| Compound | Symmetry | System | Functional | Remark | Result |
|---|---|---|---|---|---|
| triclinic Li6Ga2Te7 (lithium gallium telluride) | P-1 | - | ML-r2SCAN+U | - | effective hole mass 0.99 m_e |
| a-Si0.65C0.31N0.04 (ρ = 2.505 g/cm³) | - | - | ML-r2SCAN+rVV10 | a learned potential made the glass | elastic modulus 174 GPa |
| Bi2MnS4 | Fd-3m | at 300 K | ML-r2SCAN+rVV10 | - | lattice thermal conductivity without isotope scattering 2.53 W m-1 K-1 |
| β-Al0.5In0.25Ga1.25O3/β-Al1.25In0.25Ga0.5O3 (substrate: β-Al0.25Ga1.75O3(−201)) | - | - | an ML model of a dielectric-dependent hybrid with spin–orbit coupling | this method failed a lab check | barrier height for electrons going from β-Al0.5In0.25Ga1.25O3 to β-Al1.25In0.25Ga0.5O3 0.50 eV |
| Mo3Al in contact with a-HfO2 | - | - | ML-DFT-r2SCAN | a learned potential made the glass | unrelaxed W_sep 2.34 J/m² |
| Na3Y3Se4O2 | Cmcm | - | ML-DFT-r2SCAN | - | estimated band gap 2.62 eV |
| InGaAs (In fraction 0.625)/AlAsSb (Sb fraction 0.875) (substrate: InAs(001)) | - | - | ML-HSE06 with spin–orbit coupling | this method failed a lab check | barrier height for holes going from In0.625Ga0.375As to AlAs0.125Sb0.875 -0.01 eV |
| tetragonal ScCo9Si2 (scandium cobalt silicide) | P4/mmm | - | ML-DFT-r2SCAN | - | bulk modulus 182 GPa |
| amorphous Ta62Sr38 oxide | - | - | ML-r2SCAN+rVV10 | a learned potential made the glass | elastic modulus 71 GPa |
| monoclinic La4AgTe3 (lanthanum silver telluride) | P2/c | - | ML-DFT-r2SCAN | - | electron-phonon resistivity at 300 K 100 μΩ·cm |
| AgMg(110)/Zr-terminated Zr2SnC(0001) (211 MAX type) | - | - | ML-r2SCAN+rVV10 | this method failed a lab check | W_sep 2.94 J/m² |
| orthorhombic AgNi(IrN)4(001) slab | Cmcm | - | an ML model of the study of adsorption in HSE06+D4 (starting from r2SCAN+rVV10's structures) | - | ΔE_ads(CO) at the HSE06-D4 level -1.41 eV |
| Ti2NbO5N | P21/c | - | ML-DFT-r2SCAN | - | E_f -2.85 eV/atom |
| a-SiAlYOxNy (Si:Al:Y = 62:30:8, O:N = 50:50) | - | - | ML-r2SCAN+rVV10 | a learned potential made the glass | per-atom formation energy -2.10 eV/atom |
| ScH2Cl | R-3m | - | ML-r2SCAN+rVV10, quasi-harmonic to first order | - | mean linear thermal expansion coefficient at 300 K from r2SCAN 18.2 ×10⁻⁶ K⁻¹ |
| tetragonal Tl3Ni2F7 (thallium nickel fluoride) | I4/mmm | - | ML-r2SCAN+U | - | electron band mass 0.75 m_e |
| tetragonal CdZnGeSiN4 | I-4 | at 300 K | ML-DFT-r2SCAN | - | lattice thermal conductivity without isotope scattering 30.7 W m-1 K-1 |
| TaSbO5 | Cc | - | ML-DFT-r2SCAN | - | bulk modulus 140 GPa |
| LiOH(001)/PbTe(100) heterojunction | - | - | ML-r2SCAN+rVV10 with HSE06 band edges | - | barrier height for holes going from LiOH to PbTe -2.03 eV |
| R-3m YOF(0001) on R-3m RbDyO2(0001) | - | - | ML-r2SCAN+rVV10 with HSE06 band edges | 4f levels left out | barrier height for holes going from YOF to RbDyO2 -5.24 eV |
| a-SiO2/a-HfO2 interface with RuO_x interlayer (Ru dose 3.6×10¹⁴ cm⁻²) | - | - | ML-DFT-r2SCAN | a learned potential made the glass; this method failed a lab check; the HfO2 is largely crystalline | threshold-voltage change (ΔVTH) -0.290 V |
| trigonal CsKZrSn3S6(10-10) slab | P3121 | - | ML-r2SCAN+rVV10 | - | ionization potential 4.34 eV |
| orthorhombic Nd2TiO5 | - | - | ML-DFT-r2SCAN | - | high-frequency relative permittivity 4.21 |
| orthorhombic W-Ru-Os compound WRuOs | Cmcm | - | ML-DFT-r2SCAN | - | bulk modulus 348 GPa |